Read every value below as a machine-learned estimate of what the stated method would give, not as a calculation or measurement. Some random noise has been added.

The estimated HSE06 pair binding energy (neutral charge states, negative if unbound) for a single F adatom and one Ni atom adsorbed on the sheet in adjacent positions in the monolayer WS2 lattice is 3.2 eV.
The estimated HSE06 result for the pair dissociation energy (energy needed to split the neutral pair into isolated neutral defects) of the first-neighbour pair formed by an interstitial Pt atom and Mn at a site normally held by B in cubic BN is 3.3 eV.
The table lists the estimated HSE06 binding energy (drop in energy from two distant neutral defects to one neutral pair) for a pair of adjacent defects in monolayer WS2 comprising the Si-on-S substitution and the Cr-on-W substitution as about 0.9 eV.
The pair binding energy for the nearest-neighbour pair of In occupying one Te site and As substituting for Mo in monolayer MoTe2 (remark: all defects neutral), according to estimated HSE06, is 2.02 eV.
The predicted neutral-pair binding energy (positive when the pair is more stable than its separate neutral parts) for the Sn-on-Ge substitution and Mg substituting for Ge on neighbouring sites in GeO2 (P3121), using estimated HSE06, is 1.1 eV.
The pair dissociation energy (energy needed to split the neutral pair into isolated neutral defects) obtained with estimated HSE06 for the Zn_In substitutional defect immediately neighbouring an extra Ag atom between lattice sites in zinc-blende InP is 1.72 eV.
